Estimated by a model fitted to DFT

With ML-estimated r²SCAN+rVV10, we obtain for the Ca(111)/Ba2MgWO6(111) interface (remark: this method failed a lab check: work of separation) a W_sep of 1.85 J/m².
With ML-estimated r²SCAN+rVV10, we obtain for the La3TaO7(100)/FeS2(100) interface a W_sep of 0.71 J/m².